These calculated values have been blurred a little, so none is exact.

Question: For the V_N-C_N associate in β-Si3N4, what is the (0/2+) defect level below the bottom of the conduction band in approximate HSE06? Answer: about 4.89 eV.
Based on approximate HSE06, the (0/2+) defect level below the bottom of the conduction band for the Te_As-Sn_Ga associate in zinc blende GaAs is estimated at -0.5 eV.
According to approximate HSE06, the (−/0) defect level below the bottom of the conduction band for Al on Si's site next to Be on Si's site in 4H-SiC (P63mc) equals 2.75 eV.
When the Sr_Hf-C_O associate in ordered Hf0.5Zr0.5O2 (Pc, no. 7, chemically ordered alloy) is treated with approximate HSE06, the (4−/3−) defect level below the bottom of the conduction band is 1.56 eV.
The short answer is that the approximate HSE06 (−/+) defect level below the bottom of the conduction band for the H_i-Mg_Hf associate in o-HfO2 (Pca21, no. 29) (remark: the host may rearrange around Mg_Hf–H_i(+1)) is 4.63 eV.
Turning to a vanadium substitutional on silicon neighboring a chlorine substitutional on carbon in 4H-SiC, the approximate HSE06 (−/0) defect level below the bottom of the conduction band amounts to about 0.35 eV.
Method: approximate HSE06; property: (0/2+) defect level below the bottom of the conduction band; structure: the Y_Hf-Ba_Hf associate in m-HfO2 (remark: the host may rearrange around Ba_Hf–Y_Hf(+2); Ba_Hf–Y_Hf(0) has rearranged away from the named sites; the host may rearrange around Ba_Hf–Y_Hf(0)); value: about 5.23 eV.
